{"formula": "rhombohedral NaHf2(AsO4)3", "sg": "No. 167", "xc": "ML-r2SCAN + spin-orbit coupling", "spin-splitting parameter α of the valence band [eV Å]": 0.0000}
{"formula": "orthorhombic Mg3Sc13In9NiGe", "sg": "No. 25", "xc": "ML-r²SCAN", "imaginary part of the interband dielectric function at 2 eV": 18.1}
{"formula": "orthorhombic chromium(VI) oxide", "sg": "No. 33", "case": "temperature: 300 K", "xc": "ML-r²SCAN", "κ_L,c [W m⁻¹ K⁻¹]": 1.51}
{"formula": "monoclinic KAgCdS2", "sg": "No. 13", "xc": "ML-r2SCAN+rVV10 and PBEsol+U", "highest longitudinal-optic (LO) polar mode frequency [cm⁻¹]": 327}